Machine-learning estimates, not calculations

Formula & Case & Method & Migration barrier [eV] \\
\hline
rhombohedral FOY & Pt$_\text{i}$ diffusion, neutral charge state & surrogate r²SCAN & 1.58 \\
wurtzite AlN & Mo$_\text{i}$ diffusion, neutral charge state & ML-predicted r²SCAN & 1.97 \\
rutile GeO$_2$ & Pd$_\text{i}$ diffusion, 2+ charge state & ML-r²SCAN & 0.94 \\
ordered ferroelectric HfO$_4$Zr & Si$_\text{i}$ diffusion, neutral charge state & surrogate HSE & 1.27 \\